Estimates, from a fitted model

Rh1.96Pb1.04, ML-estimated volume resistivity: 12.9 μΩ cm (RT)
Property summary for MgRh2: ML-estimated electrical resistivity, 108 μΩ cm.